Rough figures, taken from calculations and perturbed at random

approximate DFT-HSE06 run on bixbyite Y2O3, hydrogen in an interstitial position complexed with zirconium substituting for yttrium finished: (0/-) thermodynamic transition level above the valence band edge = 5.24 eV